README: all listed values are machine-learned estimates of what the stated method would give and should not be cited as calculations or measurements. Some random noise has been added.

For Cd at a site normally held by Sc paired with an extra F atom between lattice sites at nearest-neighbour distance in Sc2O3 (Ia-3), the surrogate HSE06 pairing energy (isolated neutral defects minus neutral pair, positive if bound) is 0.36 eV.
The surrogate HSE06 prediction for the neutral-pair binding energy of ZnTe (F-43m) containing a single Te vacancy and Mg occupying one Zn site as nearest neighbours is 0.4 eV.
System: ZnSe with a single Si atom replacing Se sitting right next to an empty Zn lattice site; functional: surrogate HSE06; pair binding strength (energy by which the neutral pair lies below its separate neutral constituents): about 1.6 eV.
With surrogate HSE06, the pair dissociation energy (energy needed to split the neutral pair into isolated neutral defects) for a pair of adjacent defects in germanium comprising the Li_i defect and Cl occupying one Ge site is about 1.57 eV.
The surrogate r2SCAN+rVV10 prediction for the relaxed work of separation (cost per unit area of detaching the film, with the impurity on the more favourable face) of the Ag(111)/Ni2B(112) (CuAl2 structure) junction incorporating 5.0 atoms of N per square nanometre (remark: this method has passed no lab check, and failed one on pairs that react) is 1.9 J/m2.
If surrogate r2SCAN+rVV10 is used for the Ni(111)-on-rutile-type SnO2(100) interface carrying B impurities at 1.3e15 cm⁻² (remark: this method failed a lab check: a work of adhesion's change between two substrates), the resulting relaxed work of adhesion is about 3.1 J/m².
Using surrogate HSE06, we find that the pair binding energy for the first-neighbour pair formed by the Zn_i defect and an extra Hf atom between lattice sites in Ge (Fd-3m) (remark: all defects neutral) is about 1.22 eV.
Evaluating the work of separation (relaxed, with the impurity staying on whichever surface gives the lower energy) for the Ag(001)/tetragonal zirconia-type ZrO2(001) interface after the addition of 12.4 atoms of F per square nanometre (remark: this method failed a lab check: a work of adhesion's change between two substrates) with surrogate r2SCAN+rVV10 gives about 1.3 J/m².
For the Te-on-P substitution immediately neighbouring Sn at a site normally held by Ga in zinc-blende GaP, surrogate HSE06 gives the pair dissociation energy (energy needed to split the neutral pair into isolated neutral defects) as 0.3 eV.
The table lists the surrogate HSE06 binding energy for a complex of an interstitial Ru atom and Cr at a site normally held by B at nearest-neighbour separation in BAs (F-43m) (remark: all defects neutral) as 2.6 eV.
Our surrogate HSE06 estimate of the binding energy (drop in energy from two distant neutral defects to one neutral pair) for a defect pair in diamond with a single As atom replacing C next to interstitial Au is about 2.2 eV.
What does surrogate r2SCAN give for the relaxed separation work of Bi(0001) on In2O3(110) (bixbyite structure) with 2.1 C atoms per square nanometre trapped beneath the film (remark: not checked against measurements)? 0.2 J/m2.
Estimated pair binding strength (energy by which the neutral pair lies below its separate neutral constituents) for a single Y atom replacing Si in the first coordination shell of substitutional Co on the Si site in SiGe, ordered as zinc blende (the real alloy is random) (surrogate HSE06): 0.61 eV.
When substitutional Sb on the S site with the S_i defect as its nearest neighbour in zinc-blende ZnS is treated with surrogate HSE06, the neutral-pair binding energy (positive when the pair is more stable than its separate neutral parts) is 0.60 eV.
With exchange and correlation described by surrogate HSE06, the total vacancy-dopant binding energy for a vacancy decorated with two As and one Be on adjacent substitutional sites in silicon (remark: all defects neutral) is 4.92 eV.
